ML estimates (not calculations)

ML-r²SCAN+rVV10 run on amorphous H50Al28Ta22 oxide (remark: a learned potential made the glass) finished: Young's modulus = 82 GPa
ML-DFT-r2SCAN run on amorphous ZrWTe (atomic ratio Zr:W:Te = 24:5:71) (remark: a learned potential made the glass; the modulus is about 15% above a fully relaxed glass's) finished: Young's modulus = 28 GPa
ML-r²SCAN+rVV10 run on amorphous TaSiBN (atomic ratio Ta:Si:B:N = 26:13:51:10, density 2.224 g/cm³) (remark: a learned potential made the glass) finished: Young's modulus = 217 GPa
ML-r²SCAN+rVV10 run on Ti4Ta3Ge3 glass (remark: a learned potential made the glass) finished: Young's modulus = 144 GPa
ML-r²SCAN+rVV10 run on amorphous In85Hf11Ga4 oxide (remark: a learned potential made the glass) finished: Young's modulus = 112 GPa
ML-r²SCAN+rVV10 run on amorphous Al95Y5 oxynitride with 62% N (remark: a learned potential made the glass) finished: Young's modulus = 201 GPa
ML-r²SCAN+rVV10 run on amorphous In–Si–O (24.3 at.% In, 13.1 at.% Si and 62.6 at.% O) (remark: a learned potential made the glass) finished: Young's modulus = 92 GPa
ML-r²SCAN+rVV10 run on amorphous Mo82Mg7B7Ba4 oxynitride with 46% N (remark: a learned potential made the glass) finished: Young's modulus = 109 GPa
ML-r²SCAN+rVV10 run on amorphous Si52H39W9 at 2.216 g/cm³ (remark: a learned potential made the glass) finished: Young's modulus = 96 GPa
ML-r²SCAN+rVV10 run on amorphous Nb–Si–O–N (23.3 at.% Nb, 9.5 at.% Si, 47 at.% O and 20.2 at.% N) (remark: a learned potential made the glass) finished: Young's modulus = 105 GPa
ML-r²SCAN+rVV10 run on amorphous FeGeTeSe (atomic ratio Fe:Ge:Te:Se = 19:35:13:33) (remark: a learned potential made the glass) finished: Young's modulus = 35 GPa
ML-r²SCAN+rVV10 run on amorphous Pb52Zr31Ti17 oxide (remark: a learned potential made the glass) finished: Young's modulus = 53 GPa